These calculated values have been blurred a little, so none is exact

compound  space group  case  method  remark  result
h-BN  -  O on N's site next to O on N's site  approximate HSE06  -  stabilization energy of the pair in O_N(+1) + O_N(+1) → O_N–O_N(+2) -1.68 eV
zinc-blende SiGe  F-43m  B_Ge-H_i complex, an ordered alloy  approximate HSE06  -  energy of the 0/-2 transition below the conduction band bottom 0.37 eV
zinc-blende GaAs  F-43m  Sn on Ga's site next to a vacancy of As  approximate HSE06  Sn_Ga–v_As(-1) can rearrange into a lower defect; Sn_Ga–v_As can rearrange into a lower defect  transition level for 0/-1 relative to the VBM 0.34 eV
HfZrO4  Pc  lanthanum atom occupying a zirconium site next to tantalum on the hafnium site, an ordered alloy  approximate HSE06  some electrons of La_Zr–Ta_Hf(-4) may be the host's own  location of ε(-1/-4) above the valence band edge 4.86 eV
α-Al2O3  -  first-neighbour pair formed by a single Zn atom replacing Al and the Al monovacancy  approximate HSE06  Zn_Al–v_Al(0) can rearrange into a lower defect; Zn_Al–v_Al can rearrange into a lower defect; the host may rearrange around v_Al(+1); v_Al can rearrange into a lower defect  stabilization energy of the pair in Zn_Al(-1) + v_Al(+1) → Zn_Al–v_Al(0) 0.57 eV
β-Ga2O3  -  +3 state of Cl on O moving with a neighbouring V_O  approximate r2SCAN  The guest and the vacancy have formal charges of one sign, so they may repel, and be kept together only by the definition  activation energy for migration (along [0 1 0]) 2.41 eV
SiC  -  mobile interstitial Be with charge +2, 4H  approximate r2SCAN  -  migration barrier (within the (0 0 1) plane) 1.89 eV
HfO2  Pca21  Hf vacancy as a nearest neighbour of the H interstitial  approximate HSE06  the host may rearrange around v_Hf–H_i(0); v_Hf(0) can rearrange into a lower defect; the host may rearrange around v_Hf(0); v_Hf can rearrange into a lower defect  binding energy in the neutral charge state 5.6 eV
diamond (C)  -  S_C-H_i pair  approximate HSE06  -  thermodynamic 0/-1 level above the valence band 5.45 eV
zinc-blende ZnSe  -  Ru interstitial carrying total charge 0, unpaired electrons: 2  approximate HSE06  -  migration barrier (in all three dimensions) 1.12 eV
wurtzite AlN  -  nearest-neighbor pair of Ti in place of one Al atom and substitutional Sc on the Al sublattice  approximate HSE06  -  binding energy evaluated at mid-gap -0.11 eV
α-quartz SiO2  -  complex of As on the Si site and N on the O site  approximate HSE06  -  binding energy at E_F = the valence band's top -0.86 eV
orthorhombic YF3  -  interstitial Al atoms [+3]  approximate r2SCAN  -  migration enthalpy (along [0 1 0]) 2.17 eV
monoclinic ZrO2  -  N_O-F_i complex  approximate HSE06  N_O–F_i(+6) can rearrange into a lower defect; the host may rearrange around N_O–F_i(+6); N_O–F_i(+6) may not be converged; N_O–F_i can rearrange into a lower defect; F_i(+1) can rearrange into a lower defect; F_i can rearrange into a lower defect  Fermi-level-dependent binding energy at the host's own trapped hole's level 1.93 eV
wurtzite BeO  -  interstitial Ar, q = 0  approximate HSE06  -  migration energy (in all three dimensions) 1.58 eV
rock-salt MgO  -  titanium atom occupying a magnesium site beside gallium substituting for magnesium  approximate HSE06  -  binding energy (positive if they attract) (Ga_Mg(-1) + Ti_Mg(0) → Ga_Mg–Ti_Mg(-1)) -0.27 eV
wurtzite GaN  P63mc  Zn substituting for Ga  approximate HSE06  -  0/-1 ionization level above the VBM -0.1 eV
Si2N2O  Cmc21  1NN complex of N on the O sublattice with a single H interstitial  approximate HSE06  -  charge-conserving binding energy for N_O(-1) + H_i(-1) → N_O–H_i(-2) -0.22 eV
zinc-blende GaSb  -  Be_Ga substitution next to a hydrogen interstitial  approximate HSE06  -  energy gain upon Be_Ga(-1) + H_i(+1) → Be_Ga–H_i(0) 0.47 eV
β-Si3N4  -  C_N-C_Si complex  approximate HSE06  -  binding energy evaluated at mid-gap 0.84 eV
silicon  -  Zn on Si's site next to interstitial Fe  approximate HSE06  -  neutral-state association energy 1.9 eV
zinc-blende InP  -  tin in place of one indium atom next to zinc on the indium site  approximate HSE06  -  binding energy (positive if they attract) (Fermi level at the conduction band's bottom) 0.64 eV
crystalline InGaZnO4, with Ga and Zn ordered in rows  -  mobile interstitial Ta, q = +5  approximate HSE06  The r2SCAN search in the smaller supercell gave a path whose top lies 0.4 eV above this path's highest saddle in that same cell; In r2SCAN a form with the displaced host atom further from the guest, or the host further rearranged, lies up to 1.2 eV below the lowest compact form  activation energy for migration (along [0 1 0]) 1.59 eV